Learned estimates of DFT results for known or invented materials (not first-principles results).

Compound  Symmetry  System  Theory  Remark  Result
junction between LaScO₃ and PbHfₓSn₁₋ₓO₃ (x = 0.25) grown on KTaO₃(001)  -  -  an ML model of a dielectric-dependent hybrid+SOC  this method failed a lab check  conduction band offset ΔEc (positive if lower in the first layer) -2.39 eV
Y₃In₄Ga₂PtAu₂  Imm2  -  ML-r2SCAN  -  bulk modulus K 91 GPa
a-AlSiBOx (Al:Si:B = 84:11:5)  -  -  ML-r2SCAN+rVV10  a learned potential made the glass  Young's modulus E 145 GPa
IrPtGa4  I41/amd  -  ML-r2SCAN  -  plasma frequency ωp 6.82 eV
ZnInGaSe4  I-4  neutral Ga vacancy, Ga-rich  ML-r2SCAN  -  defect formation energy 4.22 eV
Ca2CdBi2  Cmc21  -  ML-r2SCAN+rVV10  without LO-TO splitting  highest optical phonon frequency at Γ 200 1/cm
piemontite (Ca₂MnAl₂Si₃O₁₂(OH))  -  -  ML-r2SCAN+U  -  hole effective mass 15.9 mₑ
Ti₃MoGa₂C₂  P3m1  -  ML-r2SCAN  -  plasma frequency ωp 3.12 eV
SiNi₅Ge₂  Cmmm  -  ML-r2SCAN  -  plasma frequency ωp 4.01 eV
Cr₅AsSe₅  C2/m  -  ML-r2SCAN  -  ΔHf -0.73 eV/atom
DyCaSi₄  Cmmm  -  ML-r2SCAN  -  bulk resistivity at room temperature 26.2 μΩ-cm
CdSbO2Cl  P21/m  (100) surface  ML-r2SCAN+U  -  ionization energy 6.92 eV
Sc₁₀AgPoSe₁₃  I2₁2₁2₁  -  ML-HSE06  -  estimated E_gap 0.00 eV
amorphous lanthanum aluminum oxide (Al/(La+Al) = 0.36)  -  -  ML-HSE06  a learned potential made the glass  estimated band gap (tail states included) 5.00 eV
junction between InₓGa₁₋ₓAs (x = 0.8125) and Hg₀.₃₇₅Zn₀.₆₂₅S₀.₅Te₀.₅ grown on InP(001)  -  -  ML-HSE06+SOC  this method failed a lab check  valence band offset ΔEv (positive if lower in the second layer) 0.28 eV
Ca₂CdSb₆O₁₂  R3̄  -  ML-r2SCAN+U  -  electron effective mass 1.56 mₑ